Estimated by a model fitted to DFT

| formula | symmetry | system | theory | migration barrier [eV] |
|---|---|---|---|---|
| SiC | F-43m | Sn migration by the vacancy mechanism, 3C, on Si's site, paired with a vacancy of Si, charge 0 | ML-predicted DFT-r2SCAN | 5.62 |
| rock-salt MgO | - | migration of the arsenic interstitial, q=+1 | ML-estimated DFT-HSE06 | 1.1 |
| zinc-blende InP | - | migration of the chlorine interstitial, q=+3 | surrogate DFT-HSE06 | 1.71 |
| orthorhombic YF3 | - | arsenic–vacancy pair moving on the fluorine sublattice, q=-1 | surrogate DFT-r2SCAN | 1.51 |
| GaP | F-43m | Ni migration by the vacancy mechanism, zinc-blende, on Ga's site, paired with a vacancy of Ga, charge -2 | ML-DFT-r2SCAN | 2.15 |
| GaSb | F-43m | Sn migration by the vacancy mechanism, zinc-blende, on Ga's site, paired with a vacancy of Ga, charge 0 | ML-DFT-r2SCAN | 1.68 |
| rhombohedral LaAlO3 | - | migration of the tungsten interstitial, q=0 | ML-DFT-HSE06 | 1.47 |
| diamond-cubic Ge | - | titanium–vacancy pair moving on the germanium sublattice, q=-1 | estimated DFT-HSE06 | 1.29 |
| TiSi2 | Fddd | Bi migration by the vacancy mechanism, C54, on Si's site, paired with a vacancy of Si | ML-estimated DFT-r2SCAN | 1.53 |
| rhombohedral LiTaO3 | - | iodine–vacancy pair moving on the oxygen sublattice, q=+1 | ML-predicted DFT-HSE06 | 3.43 |
| La2O3 | P-3m1 | As migration by the vacancy mechanism, hexagonal, on O's site, paired with a vacancy of O, charge +1 | surrogate DFT-r2SCAN | 1.91 |
| YOF | R-3m | Ca migration by the interstitial mechanism, rhombohedral, charge +2 | surrogate DFT-r2SCAN | 1.53 |